Properties predicted by machine learning for real and hypothetical materials (not simulated directly):

Pt$_2$InAs$_2$ (P2$_1$/m) was studied in ML-DFT-r2SCAN, where its intensity reflection coefficient at 450 nm equals 50.9 %.

Within ML-DFT-r2SCAN, YCo$_2$Mn$_3$ (P4/mmm) is found to have an intensity reflection coefficient at 450 nm of 49.3 %.

Within ML-DFT-r2SCAN, CaLaAgGe (F-43m) is found to have an intensity reflection coefficient at 450 nm of 53.9 %.

Within ML-DFT-r2SCAN, La$_5$Au$_4$Zn (P4/m) is found to have an intensity reflection coefficient at 450 nm of 54.9 %.

Within ML-DFT-r2SCAN, Ba$_3$NiGe$_3$ (C2/m) is found to have an intensity reflection coefficient at 450 nm of 40.3 %.

Within ML-DFT-r2SCAN, Y$_3$NiZn (Fmmm) is found to have an intensity reflection coefficient at 450 nm of 49.0 %.

Within ML-r2SCAN+rVV10, Sn3O2 (P21) is found to have an intensity reflection coefficient at 450 nm of 39.1 %.

Within ML-DFT-r2SCAN, LaAg$_2$Zn (R-3m) is found to have an intensity reflection coefficient at 450 nm of 47.5 %.

BaYPd$_2$Al$_4$ (Amm2) was studied in ML-DFT-r2SCAN, where its intensity reflection coefficient at 450 nm equals 48.7 %.

Within ML-DFT-r2SCAN, Al$_2$Ru$_2$Sn (C2/c) is found to have an intensity reflection coefficient at 450 nm of 44.1 %.

V$_8$W$_6$SeS (P1) was studied in ML-DFT-r2SCAN, where its intensity reflection coefficient at 450 nm equals 54.1 %.

CsBi$_9$Te$_4$ (P4$_2$/mnm) was studied in ML-r2SCAN+rVV10, where its intensity reflection coefficient at 450 nm equals 63.6 %.